# Neural-network predictions for materials that may not exist

When Ca4N6Si3 [#162] is calculated with ML-r2SCAN meta-GGA, the hole mass is 0.8 m_e.
When CeNa2O6Te [#148] is calculated with ML-r2SCAN meta-GGA, the hole mass is 3 m_e.
We ran ML-r2SCAN+rVV10 on Zn3H3C3Br3N2 [#8] and found that its hole mass is 2.2 m_e.
When LiS2Tl [#166] is calculated with ML-r2SCAN+rVV10, the hole mass is 0.9 m_e.
When MnO8Pd3 [#166] is calculated with ML-r2SCAN meta-GGA, the hole mass is 6 m_e.
We ran ML-r2SCAN meta-GGA on Fr3H9Pt3Rb4 [#6] and found that its hole mass is 5 m_e.
We ran ML-r2SCAN meta-GGA on Fr4Ra3H10 [I4/mmm] and found that its hole mass is 0.7 m_e.
When BCs3P2 [#15] is calculated with ML-r2SCAN+rVV10, the hole mass is 2.4 m_e.
When N9Si2Sr5Ti2Y [#60] is calculated with ML-r2SCAN meta-GGA, the hole mass is 2.4 m_e.
We ran ML-r2SCAN+rVV10 on C18H22N2O6 [#5] and found that its hole mass is 8 m_e.
When AlAs2O7Rb [#2] is calculated with ML-r2SCAN meta-GGA, the hole mass is 6 m_e.
We ran ML-r2SCAN+rVV10 on ordered Ba0.5Ca0.5S [#189] and found that its hole mass is 1.0 m_e.
When AsBiS4 [#141] is calculated with ML-r2SCAN meta-GGA, the hole mass is 1.3 m_e.
When TbVS4 [I41/amd] is calculated with ML-r2SCAN meta-GGA, the hole mass is 1.4 m_e.
When C16H13N3O2 [P-1] is calculated with ML-r2SCAN+rVV10, the hole mass is 9 m_e.
When C12H12Ag2N8In [#114] is calculated with ML-r2SCAN+rVV10, the hole mass is 6 m_e.
When In3O12Rh5 [#230] is calculated with ML-r2SCAN meta-GGA, the hole mass is 6 m_e.
We ran ML-r2SCAN+rVV10 on In2S6SbTl3 [#12] and found that its hole mass is 0.4 m_e.
We ran ML-r2SCAN meta-GGA on CdGd4K2O12P2 [#18] and found that its hole mass is 6 m_e.
We ran ML-r2SCAN+rVV10 on C13H9N3O6S2 [#2] and found that its hole mass is 7 m_e.
When C15H17IO3 [#2] is calculated with ML-r2SCAN+rVV10, the hole mass is 9 m_e.
We ran ML-r2SCAN+rVV10 on NaKO [R3] and found that its hole mass is 10 m_e.
When NbGaBiBO10 [P2] is calculated with ML-r2SCAN meta-GGA, the hole mass is 7 m_e.
We ran ML-r2SCAN+U+rVV10 on Al3F12MgNO2 [#166] and found that its hole mass is 12 m_e.